formula & space group & functional & result \\
\hline
LaScAsSe & R3m & ML-r2SCAN+rVV10 & atomization energy per atom 5.46 eV/atom \\
Co$_6$RuRh$_2$ & P3m1 & ML-DFT (r2SCAN) & C33 392 GPa \\